Machine-learning estimates, not calculations

{"formula": "Pm-3m BaNbO3(110) on Cmcm YGe(111)", "xc": "ML-estimated r2SCAN+rVV10", "work of separation [J/m²]": 1.49}